Predictions of a model fitted to DFT (not simulated directly)

AlGaN2 (0001) covered by RhTe2
functional: ML-r2SCAN with HSE06 band edges
remark: this method failed a lab check
Schottky barrier to the conduction band: 1.23 eV